According to ML-r2SCAN+rVV10, non-crystalline (Nb2O5)0.379(SiO2)0.483(ZrO2)0.138 (remark: a learned potential made the glass) has an E of 65 GPa. According to ML-r2SCAN+rVV10, amorphous Si58W37Y5 oxynitride with 65% N (remark: a learned potential made the glass) has an E of 152 GPa. At the ML-r2SCAN+rVV10 level, non-crystalline Si0.85Ba0.15O0.222N1.085 (remark: a learned potential made the glass) shows an E of 155 GPa. At the ML-r2SCAN+rVV10 level, amorphous Ge17Se71S12 (remark: a learned potential made the glass) shows an E of 12 GPa. At the ML-r2SCAN+rVV10 level, non-crystalline Ga17Ge33As15Sb35 (at.%) (remark: a learned potential made the glass) shows an E of 52 GPa. According to ML-r2SCAN+rVV10, amorphous Cr55La36Al9 oxide (remark: a learned potential made the glass) has an E of 59 GPa. According to ML-r2SCAN+rVV10, non-crystalline (In2O3)0.538(SiO2)0.246(GeO2)0.215 (remark: a learned potential made the glass) has an E of 95 GPa. At the ML-r2SCAN meta-GGA level, non-crystalline Cu41Co30Zr17Te12 (at.%) (remark: a learned potential made the glass; the modulus is about 15% above a fully relaxed glass's) shows an E of 87 GPa.